At the ML-r2SCAN meta-GGA level, Sr8La4O17 in I4mm shows an E_f of -2.87 eV/atom.